P-3m1 CaMg2N2(0001) on Pnnm FeP2(010) by ML-r2SCAN+rVV10 (remark: this method failed a lab check) -> separation work 0.9 J/m²
WB$_{2}$ on a H-terminated diamond(110) substrate by ML-r²SCAN -> interface energy 1.6 J/m²
two-layer ScPS$_{4}$ by ML-r2SCAN+rVV10 (remark: this method failed a lab check) -> interfacial work of separation 0.23 J/m²
Cs3AlSb4 (space group P21/c) by ML-HSE -> predicted electronic band gap 1.5 eV
a-Ge-S-Se (26 at.% S and 23 at.% Se, balance Ge) by ML-r2SCAN+rVV10 (remark: a learned potential made the glass) -> elastic modulus 34 GPa
orthorhombic NaKP$_{3}$ (space group Fmmm), K monovacancy (V$_\text{K}$), in the growth that favours it most by ML-r2SCAN with HSE06 band edges (remark: further charges may be stable) -> formation energy with the Fermi level at midgap 0.5 eV
amorphous zirconium tantalum titanium niobium oxide (Ta/(Zr+Ta+Ti+Nb) = 0.2, Ti/(Zr+Ta+Ti+Nb) = 0.16, Nb/(Zr+Ta+Ti+Nb) = 0.12) by ML-r2SCAN with HSE06's shift (remark: a learned potential made the glass; this method failed a lab check) -> predicted optical band gap (Tauc) 4.4 eV
monoclinic C$_{6}$H$_{4}$Cl$_{2}$O$_{2}$ (space group P2$_{1}$/c) by ML-r²SCAN -> orientation-averaged linear expansion coefficient α(300 K) 23 ×10⁻⁶ K⁻¹
hexagonal arsenic (space group P6$_{3}$/mmc), dilute Cu dopant by ML-r2SCAN+rVV10 -> impurity solution energy relative to its pure element 0.9 eV
orthorhombic RuW (space group Cmmm), pair of Ru_W and W_Ru antisite defects, charge: 0 by ML-r²SCAN -> formation energy of a close antisite pair 0.1 eV
chalcopyrite silver gallium ditelluride by ML-r²SCAN -> static ε$_{r}$ 12
monoclinic Ir$_{8}$Ti$_{27}$N$_{12}$O$_{7}$ (space group C2/m) by ML-r2SCAN, quasi-harmonic to first order -> mean linear thermal expansion coefficient at 300 K from r2SCAN 7 ×10⁻⁶ K⁻¹